Rough figures, taken from calculations and perturbed at random.

This section concerns the Ru(O) alloy at 400 K, whose GB segregation free energy in approximate DFT (r2SCAN) is -1.4 eV.
If you need the n-SBH for the Ru2B3/α-Ga2O3(0001) interface (remark: this method failed its lab check), approximate r2SCAN with HSE06 band edges gives 0.9 eV.
System: the S_O–Vac_O complex in monoclinic hafnium dioxide (#14) (remark: a level of S_O–v_O may be missing); functional: approximate PBE0; binding energy of the complex (S_O^{×} + Vac_O^{×} → (S_O-Vac_O)^{×}, energy cost of separating the pair): 0.3 eV.
Approximate r2SCAN+rVV10 with HSE06 band edges conduction band discontinuity ΔEc (positive if higher in the top layer) for MoSeTe/gallium(II) sulfide bilayer: about 0.13 eV.
In the case of Zn hopping between interstitial positions in θ-aluminium oxide (#12, charge state +2), the activation barrier for migration along the (2 0 -1) plane (upper bound) from approximate DFT (r2SCAN) is 1.9 eV.
In approximate hybrid DFT (HSE06), the (+2/+1) defect level below the bottom of the conduction band associated with Al on Hf's site next to Y on Hf's site in HfO2 (Pca21) (remark: the host may rearrange around Al_Hf–Y_Hf(+2); the host may rearrange around Al_Hf–Y_Hf(+1)) is 5.29 eV.
